All values below are estimates from a machine-learned model of what the named method would give, not calculations or measurements. Some random noise has been added.

The table lists the ML-HSE06 defect-defect binding energy for Ge at a site normally held by B next to an interstitial Pd atom in BN (P63/mmc) (remark: all defects neutral) as 1.5 eV.
The ML-r2SCAN functional places the segregation energy (negative when the best interface site is more stable than a site inside the semiconductor) for one Cr atom in an interstitial position at the plane of contact between amorphous In0.9P0.1O1.6 and Si(001) (remark: an idealized interface; a learned potential made the glass) at 0.0 eV.
If you need the relaxed adhesion energy (work per area to split the interface, minimized over which surface keeps the impurity) for the W(110)/rock salt-type HfN(110) interface after the addition of Si at an areal density of 9.2 nm^-2 (remark: not checked against measurements), ML-r2SCAN gives 2.8 J/m².
The ML-HSE06 prediction for the defect-pair binding energy of the Fe interstitial with an interstitial Ti atom as its nearest neighbour in wurtzite GaN (remark: all defects neutral) is about 1.4 eV.
The value we adopt for the ML-HSE06 binding energy (drop in energy from two distant neutral defects to one neutral pair) of the Cl_N substitutional defect as a nearest neighbour of the Br_N substitutional defect in cubic BN is 0.4 eV.
